Surrogate-model predictions

| Compound | Functional | Ideal work of separation [J m-2] |
|---|---|---|
| film of Ba₂BiSbO₆(0001) on 4H SiC(10-10) | surrogate r²SCAN+rVV10 | 2.14 |